Surrogate-model predictions

ML-estimated r2SCAN+rVV10 gives BeS(111)B on top of Ba₄Ta₂O₉(0001) an interface separation energy of 1.39 J m⁻².